A fitted model's guesses for possibly hypothetical materials (not simulated directly).

[ML-r2SCAN+rVV10 with HSE06 band edges] Pm-3m BaMoO3(100)/F-43m AlSb(110) contact (remark: this method failed a lab check): n-type barrier height = 1.10 eV
[ML-r2SCAN with HSE06's shift] amorphous Ta50Al31La19 oxide (remark: a learned potential made the glass; this method failed a lab check): predicted E_g (Tauc) = 4.98 eV
[ML-r2SCAN meta-GGA] orthorhombic In1 La2 Rh2 (Immm): G-modulus = 20.0 GPa
[ML-r2SCAN+rVV10] amorphous AsSbTe (atomic ratio As:Sb:Te = 28:17:55) (remark: a learned potential made the glass): formation energy E_f = 0.08 eV atom⁻¹
[ML-r2SCAN+U, with HSE06's ε∞] monoclinic iron orthoniobate (P2/c): static dielectric constant ε_0 = 30.5
[ML-HSE06 hybrid DFT] amorphous Si87Al13 oxynitride with 36% N (remark: a learned potential made the glass): predicted band gap (tail states included) = 4.75 eV
[ML-r2SCAN meta-GGA] interface between IrSn2 and AlAs(001): interfacial energy = 1.00 J/m²
[ML-r2SCAN meta-GGA] orthorhombic Al2 Ge2 O7 (110) surface (Fdd2): surface energy γ = 1.18 J/m²
[ML-r2SCAN meta-GGA] a-SiO2 covered by Tc3Tl (remark: a learned potential made the glass; this method failed a lab check): EWF = 4.04 eV
[ML-r2SCAN meta-GGA] monoclinic Li8 N10 Si5 (P2_1) (remark: without LO-TO splitting): highest optical phonon frequency at Γ = 1059 cm^-1
[ML-r2SCAN with hybrid band edges] a-Er0.7Mg0.3O0.82N0.35 on a monolayer WS2 substrate (remark: a learned potential made the glass; this method failed a lab check; 4f levels left out): CBO (barrier for electrons) = 2.32 eV
[ML-PBE0] TmAlS3 (P-62c) (remark: 4f levels left out): predicted VBM–CBM gap = 3.79 eV
[ML-r2SCAN with HSE06's shift] amorphous Al–Y–Mg–O–N (21.3 at.% Al, 13.8 at.% Y, 9.3 at.% Mg, 42.8 at.% O and 12.8 at.% N) (remark: a learned potential made the glass; this method failed a lab check): predicted E_g (Tauc) = 4.21 eV
[ML-r2SCAN meta-GGA] monoclinic As2 Ba1 O7 Pb1 (Pc): clamped-ion permittivity ε_∞ computed with the r2SCAN functional = 3.39
[ML-r2SCAN+rVV10] Ta(110) on SrF2(110) (fluorite type) (remark: this method failed a lab check): work of separation = 0.72 J/m²
[ML-r2SCAN meta-GGA] orthorhombic Ag2 Bi1 K4 P1 (Amm2), neutral Ag vacancy, μ_Ag at the Ag-rich limit: formation enthalpy = 1.12 eV
[ML-r2SCAN and HSE06] trigonal Ca1 Cd1 Cu1 F6 (P-31c): optical dielectric constant = 2.20
[ML-r2SCAN meta-GGA] amorphous Co56N23Zr21 (remark: a learned potential made the glass; the modulus is about 15% above a fully relaxed glass's): elastic modulus = 154 GPa
[ML-r2SCAN+rVV10] cubic Al1 N4 Zr3 (Pm-3m): predicted VBM–CBM gap = 0.00 eV
[ML-r2SCAN+rVV10 with HSE06 band edges] Cmcm YGe3(010) on P4/nmm BaHCl(001) (remark: this method failed a lab check): n-type barrier height = 0.48 eV
[ML-r2SCAN meta-GGA] monoclinic zinc gallium sulfide (P2_1/c): clamped-ion permittivity ε_∞ computed with the r2SCAN functional = 5.15
[ML-r2SCAN+U] orthorhombic magnesium selenate (110) surface (Cmcm): ionization energy = 8.72 eV
[ML-r2SCAN meta-GGA] orthorhombic Au1 Ca1 Nb1 (Pmma): predicted VBM–CBM gap = 0.00 eV
[ML-r2SCAN with HSE06 band edges] rhombohedral Ba6 Nb4 O18 Sn1 (R-3m), La-on-Ba substitution (remark: further charges may be stable): trap level E_t − E_v (0/+1) = 4.07 eV
[ML-r2SCAN meta-GGA] Dy2NiGe (P21/m), (100) surface: adsorption energy of COOH calculated with the r²SCAN functional = -2.55 eV
[ML-HSE06 + SOC] InxGa1−xSb (x = 0.25)/MgSe1−xTex (x = 0.25) heterojunction grown on AlAs0.25Sb0.75(110) (remark: this method failed a lab check): valence-band edge of In0.25Ga0.75Sb above that of MgSe0.75Te0.25 = 2.18 eV
[ML-r2SCAN+rVV10] monoclinic germanium monoselenide (P2_1/m), temperature: 300 K: k_L (no isotope scattering) = 3.7 W/mK
[ML-r2SCAN+rVV10] two-layer NbNi2Te2 (remark: this method failed a lab check): work of separation = 0.376 J/m²
[ML-r2SCAN meta-GGA] bismuth in silver at 750 K: Gibbs energy of GB segregation = -0.31 eV
[ML-r2SCAN+rVV10] triclinic Bi4 Br1 F3 O4 (100) surface (P-1): ionization energy = 7.05 eV
[ML-r2SCAN meta-GGA] NbSc2Pd9 (P4/mmm): unscreened plasma frequency = 3.22 eV
[ML-DFT (PBEsol)] hexagonal Cu1 O2 Tb1 (P6_3/mmc): G-modulus = 33.0 GPa